Crystal  Space group  System  Functional  E_f (close antisite pair) [eV]
rhombohedral Y2Ni16Al  R3m  interchange of one Ni atom and one Al atom, charge: 0  ML-r²SCAN  0.2